Learned estimates of DFT results for real and hypothetical materials (not calculations).

Ge (100)/YGa₂ interface by ML-r2SCAN with HSE06 band edges (remark: this method failed a lab check) => n-type Schottky barrier height 0.31 eV
VPt2 on In2AsP(001) by ML-r2SCAN with HSE06 band edges (remark: this method failed a lab check) => n-type Schottky barrier height 0.06 eV
Si (110)/Ca₅Au₂ interface, with Mg segregated at the interface by ML-r2SCAN with HSE06 band edges (remark: this method failed a lab check) => n-type Schottky barrier height 0.53 eV
Si (110)/Y₅Sn₃ interface by ML-r2SCAN with HSE06 band edges (remark: this method failed a lab check) => n-type Schottky barrier height 0.33 eV